# Surrogate-model predictions for materials that may not exist (not first-principles results)

ML-r²SCAN predicts that Nb and Sn on each other's sites in monoclinic SnNb2Te6 (C2/c) (charge: 0) has an energy to exchange two nearby atoms of 1.85 eV. ML-r2SCAN+rVV10 predicts that Co2Si(101)/cubic ZrO2(111) (remark: this method failed a lab check) has a work of separation of 1.52 J/m². ML-HSE gives Ho on the Zn site in orthorhombic ordered Cd0.5Zn0.5S (Pna21) (remark: further charges may be stable; 4f levels left out) a transition level above valence band (+1/0) of 2.69 eV. ML-r²SCAN gives a neutral Mo vacancy in Mo9Si (P4/n) (Mo-rich) a formation energy of 2.38 eV. ML-r2SCAN+rVV10 with HSE06 band edges gives ZnTe(110)/ZnAl2Te4(100) a valence offset (film less substrate) of 0.72 eV. ML-r2SCAN with HSE06 band edges predicts that HfH2 deposited on Ga2AsSb(001) (remark: this method failed a lab check) has an electron barrier of 0.01 eV. ML-r2SCAN+rVV10 with HSE06 band edges gives TiCoSb(110)/MgS(100), coincidence cell 2 a valence offset (film less substrate) of 2.07 eV. ML-r²SCAN predicts that GdSi2 on CdSe(10-10) has an interface energy of -0.97 J/m². ML-r²SCAN gives the (01-12) surface of Mg4Hg2O3 (P-3m1) a surface energy of 0.80 J/m2. ML-r2SCAN+rVV10 predicts that the (100) surface of Sc2SbTe3 (P-4m2) has a surface energy of 0.58 J/m2. ML-r2SCAN+rVV10 with HSE06 band edges gives I-4 Zr3Te(100) on P-3m1 SrMg2N2(10-11) (remark: this method failed a lab check) an electron barrier of 0.69 eV. ML-r²SCAN gives the (01-12) face of trigonal Be3Al8Ru6O13 (P3m1) a work function of 4.17 eV. ML-r²SCAN predicts that orthorhombic BeZn3Co4As16 (Cmcm) has a phonon-limited resistivity at 300 K of 83 μΩ cm. ML-r2SCAN+rVV10 gives amorphous Ge20Te31Se49 (remark: a learned potential made the glass) a formation energy of -0.07 eV/atom. ML-r2SCAN with HSE06 band edges predicts that PdCoO2 on Si(110), with segregated Cl (remark: this method failed a lab check) has an electron barrier of 0.20 eV. ML-RPBE gives the (01-11) face of trigonal RhZr2 (P-3m1) an adsorption energy of H by RPBE of -0.87 eV. ML-HSE gives a Bi antisite on the Ba site in orthorhombic Ba2Bi2O7 (Imma) (remark: further charges may be stable) a transition level above valence band (+1/0) of 1.46 eV. ML-r2SCAN+rVV10 gives triclinic ZrGe8Si3Se24 (P1) a mean lattice thermal conductivity with one isotope of each element at 300 K by the Boltzmann equation in r2SCAN of 1.36 W/(m K). ML-r²SCAN predicts that In and Pd on each other's sites in LaPdIn2 (Cmcm) (charge: 0) has an energy to exchange two nearby atoms of 0.82 eV. ML-r²SCAN predicts that triclinic Sb2Pd3PtO8 (P-1) has a bulk modulus of 122 GPa. an ML model of a dielectric-dependent hybrid+SOC predicts that the LaSc0.75Al0.25O3/SrTi0.75Sn0.25O3 heterojunction (substrate: SrZr0.75Ti0.25O3(001)) (remark: this method failed a lab check) has a hole barrier from the first layer into the second of -0.15 eV. ML-r2SCANh predicts that rhombohedral SrCa7Ag2As2S6 (R3m) has an estimated band gap of 1.44 eV. ML-r²SCAN gives tetragonal Ag9Zn2In (P4/mmm) a plasma frequency of 7.86 eV. ML-r²SCAN predicts that Nb3Pt on AlGaAs2(110) has an interface energy of 0.88 J/m².